{"formula": "ReC₃O₃Cl", "sg": "#217", "xc": "ML-r2SCAN+rVV10", "vibrational Helmholtz energy A_vib at 600 K [meV per atom]": -35}
{"formula": "MgIr₂O₆", "sg": "#150", "xc": "ML-r²SCAN", "log-log slope of magnetic moment versus volume": 2.71}
{"formula": "Sc₆C₂O₃V", "sg": "#164", "xc": "ML-r²SCAN", "solar absorptivity of the opaque material [%]": 58.1}
{"formula": "amorphous Ge20Se53Te27", "xc": "ML-r2SCAN+rVV10", "remark": "a learned potential made the glass", "average coordination number Z": 2.4}